Rough figures, taken from calculations and perturbed at random

Task: estimate the approximate HSE06 result for the O-B pair (O_C–B_C) in 4H-SiC.
Answer: binding energy (positive if they attract) (B_C(-1) + O_C(+2) → B_C–O_C(+1)) 1.57 eV

Task: estimate the approximate HSE06 result for the S-Ca pair (S_N–Ca_Ga) in GaN.
Answer: binding energy (positive if they attract) (between neutral defects) 3.29 eV